Estimates, from a fitted model

ML-estimated band gap [electron volts]
O₉SSnV₂ (Pbcm, orthorhombic) is 2.51
KCuSe₂ is 1.18
SbBr is 1.12
Tl₁.₂Li₀.₈NiSn₃S₈ is 1.46
Ba₁.₇₂₄H₂.₄₄₇Cl₀.₉₂F₀.₀₈ (P3̄m1, trigonal) is 3.15
Cu₃NbS₁.₅Se₂.₅ (P4̄3m, cubic) is 2.20
BaNaAlO0.3S2.7 is 4.02
NdSbSe₂O is 0.92
Cr₃AsPb₂Se₁₁ is 0.83
As₂S₂.₅₅O₀.₄₅ is 2.38
Fe₂Zn₂SiS₇ is 1.59
Na₀.₅GeZn₀.₂₆₂₅Pb₁.₄₈₇₅S₄ is 2.14
KS₀.₀₅P₀.₉₅SnO₄ is 3.92
AgBaCeS₃ (Pnma, orthorhombic) is 2.09
Tl2HgSnS4 is 1.80
Na₀.₉In₅Cu₀.₁Te₈ is 1.01
Sn₀.₅₆Ge₀.₄₄Se is 0.96
Sn₀.₈Cu₀.₂S₂ is 1.36
Ba₁.₅Zn₀.₅InSbSe₅ is 1.91
AuCrZrS₄ (Fd3̄m, cubic) is 1.06
La₂ZnO₄ is 4.18
Li₀.₄₉Ag₀.₅₁GaSe₂ is 2.24
CaScAgTe3 is 1.05
MgAl₂Se₄ is 3.46